GaAs$_{0.25}$Sb$_{0.75}$/In$_{0.0625}$Al$_{0.9375}$As heterojunction, pseudomorphic on In$_{0.8125}$Al$_{0.1875}$As(001)
functional: ML-HSE06 + spin-orbit coupling
remark: this method failed a lab check
valence-band offset (GaAs$_{0.25}$Sb$_{0.75}$ minus In$_{0.0625}$Al$_{0.9375}$As): 0.8 eV

CuAl$_2$(101) (I4/mcm) deposited on WSe$_2$(0001) (P6$_3$/mmc)
functional: ML-r2SCAN+rVV10 with HSE06 band edges
remark: this method failed a lab check
barrier height Φ$_{Bn}$: 0.6 eV

1L-WSe$_2$ in contact with 1T-TaS$_2$
functional: ML-r2SCAN+rVV10 with HSE06 band edges
remark: this method failed a lab check
barrier height Φ$_{Bn}$: 1.5 eV

Tl$_3$Bi$_3$PuS$_8$ [R$\bar{3}$m], point defect $\mathrm{F_{S}}$, in the growth environment that most promotes this defect
functional: ML-r2SCAN with HSE06 band edges
remark: further charges may be stable
formation energy ΔE$_f$ with the Fermi level at the center of the bandgap: 0.4 eV